Estimated by a model fitted to DFT

Task: estimate the estimated r²SCAN+rVV10 result for D022 NbGa3 (001) on top of hexagonal Nb5N6 (10-10).
Answer: work of separation 3.38 J/m2

Q: What does estimated r²SCAN+rVV10 give for tetragonal Mo3B2 (201) on top of hexagonal WSe2 (0001) (remark: this method failed a lab check: work of separation)?
A: The work of separation is 0.86 J/m2.

Q: What does estimated r²SCAN+rVV10 give for a film of Sn (100) on Sr-terminated orthorhombic perovskite-type SrSnO3 (010) (remark: this method failed a lab check: a work of adhesion's change between two substrates)?
A: The work of separation is 0.75 J/m2.

Q: What does estimated r²SCAN+rVV10 give for tetragonal Mo5Si3 (100) on top of cubic Lu2Ti2O7 (100) (remark: this method failed a lab check: work of separation)?
A: The work of separation is 1.45 J/m2.

Task: estimate the estimated r²SCAN+rVV10 result for hexagonal La (0001) on top of TaN (10-11) (P-6m2).
Answer: work of separation 2.88 J/m2

Q: What does estimated r²SCAN+rVV10 give for a film of Ca (111) on thortveitite-type Y2Si2O7 (110) (remark: this method failed a lab check: a work of adhesion's change between two substrates)?
A: The work of separation is 1.16 J/m2.

Task: estimate the estimated r²SCAN+rVV10 result for cubic NdB6 (111) on top of hexagonal NbN (10-10).
Answer: work of separation 1.79 J/m2

Q: What does estimated r²SCAN+rVV10 give for MAX-phase Ti2AlN (0001) on top of orthorhombic GeSe (001) (remark: this method failed a lab check: work of separation)?
A: The work of separation is 2.96 J/m2.